Compound; Space group; Theory; Electron band mass [mₑ]
Cl3 N1 Ni3 Se1 Te2; P2_1/c; ML-r2SCAN+rVV10; 2.45
Al4 O12 Si1 Sr2 Ti1; P1; ML-r2SCAN meta-GGA; 15.5
Ba1 Ga1 N5 P2; P2_12_12_1; ML-r2SCAN+rVV10; 0.80
RbIn4Br5; I4/m; ML-r2SCAN+rVV10; 0.41
Al1 C8 N1 Si8; P3m1; ML-r2SCAN+rVV10; 0.38
As1 Cl8 Fe2; P-1; ML-r2SCAN+U+rVV10; 13.8
cesium tetraphenylborate; I-42m; ML-r2SCAN meta-GGA; 3.6
Ba1 Ca2 F10 Sr2; R-3m; ML-r2SCAN meta-GGA; 0.60
NiSb2O6; P1; ML-r2SCAN+U; 0.31
C2H6BF4N5; P-1; ML-r2SCAN+rVV10; 4.8
Br4 Cs1 H3; P-1; ML-r2SCAN meta-GGA; 0.45
Ca1 F4 Gd1; I4/mcm; ML-r2SCAN meta-GGA; 4.2
Cl2 Rb1 Tl1; P4/mmm; ML-r2SCAN+rVV10; 0.40
Al22 B1 Gd1 O48 Si6; Pm; ML-r2SCAN meta-GGA; 10.1
Ca1 Cr1 Nb1 O5; C2/c; ML-r2SCAN meta-GGA; 1.33
B3 Ca2 La3 O8 S3; Cm; ML-r2SCAN meta-GGA; 1.82
sodium tetrafluorobromate; C2/c; ML-r2SCAN meta-GGA; 3.6
F4 O1 Rb2 S1; Cmcm; ML-r2SCAN meta-GGA; 3.1
ordered Si0.5Sn0.25Ge0.25; P2_1; ML-r2SCAN meta-GGA; 0.30
As14 S43 Sr21; P3m1; ML-r2SCAN meta-GGA; 1.17
Ag1 Cl12 Li1 Rb4 Tl2; Fm-3m; ML-r2SCAN+rVV10; 0.33
Ba2 Ca1 Rb6 Se6; P6_3mc; ML-r2SCAN+rVV10; 0.38
Cs2TiSe2S; P-1; ML-r2SCAN+rVV10; 4.9
Ge8 H12 I2 O2 W2; P-1; ML-r2SCAN+rVV10; 0.82
Ca1 F18 N1 O1 P3; P3; ML-r2SCAN+rVV10; 28
Ag2 Hf1 Rb2 Te4; C222; ML-r2SCAN+rVV10; 0.62
Br1 Cl2 La1; R-3m; ML-r2SCAN+rVV10; 19.3
Cr1 O7 Ti2; P-1; ML-r2SCAN+rVV10; 3.8
tantala; Cmmm; ML-r2SCAN+rVV10; 0.68
yttrium niobate; P2/c; ML-r2SCAN meta-GGA; 2.16
Li4 Mn3 Nb2 Ni3 O16; P1; ML-r2SCAN+U; 2.77
Cu1 H1 O5 Si2; P-1; ML-r2SCAN+U; 2.25